# Estimates from a network trained on simulations for materials that may not exist (not calculations)

Calculations on Co2SiSnHgAs4P2 (#82) with ML-r²SCAN yield a predicted E_gap of 0.2 eV. Calculations on the orthorhombic LaAsTe (100)/cubic BAs (111)B heterojunction with ML-r²SCAN+rVV10 with HSE06 band edges yield a valence-band offset (LaAsTe minus BAs) of -0.1 eV.